Surrogate-model predictions

- P63/mmc Ti(10-10) on P-3m1 SrMg2Bi2(10-11): ML-predicted r2SCAN+rVV10 (remark: this method failed a lab check: work of separation) work of separation (WoS) 1.6 J/m²
- PrCd(110) (Pm-3m) deposited on Ti<sub>2</sub>O<sub>3</sub>(01-12) (R-3c): ML-predicted r2SCAN+rVV10 work of separation (WoS) 1.7 J/m²
- V<sub>3</sub>S(110) (I-42m) deposited on Sr<sub>4</sub>As<sub>2</sub>O(001) (I4/mmm): ML-predicted r2SCAN+rVV10 (remark: this method failed a lab check: work of separation) work of separation (WoS) 1 J/m²
- Fm-3m Co2MnSn(100) on I4/mcm Co2B(110): ML-predicted r2SCAN+rVV10 work of separation (WoS) 4.6 J/m²
- Pm-3m HoTl(110) on Fm-3m Cu(111): ML-predicted r2SCAN+rVV10 work of separation (WoS) 2.6 J/m²
- Nb<sub>2</sub>C(100) (Pnma) deposited on RbLuO<sub>2</sub>(0001) (R-3m): ML-predicted r2SCAN+rVV10 (remark: this method failed a lab check: work of separation) work of separation (WoS) 0.3 J/m²
- Ia-3 Dy2O3(110) on P42/nmc ZrO2(001): ML-predicted r2SCAN+rVV10 work of separation (WoS) 1.6 J/m²
- Ta<sub>2</sub>B(001) (I4/mcm) deposited on CoGe(001) (C2/m): ML-predicted r2SCAN+rVV10 work of separation (WoS) 4.8 J/m²
- BaO<sub>2</sub>(001) (I4/mmm) deposited on SrCO<sub>3</sub>(101) (Pnma): ML-predicted r2SCAN+rVV10 work of separation (WoS) 0.5 J/m²
- Ir<sub>2</sub>P(111) (Fm-3m) deposited on Nb<sub>2</sub>Se(100) (C2/m): ML-predicted r2SCAN+rVV10 work of separation (WoS) 2.7 J/m²
- TiSb<sub>2</sub>(101) (I4/mcm) deposited on TmIn<sub>3</sub>(110) (Pm-3m): ML-predicted r2SCAN+rVV10 work of separation (WoS) 1.7 J/m²
- P-6m2 WC(10-10) on P4/mmm TiAl(101): ML-predicted r2SCAN+rVV10 work of separation (WoS) 4.6 J/m²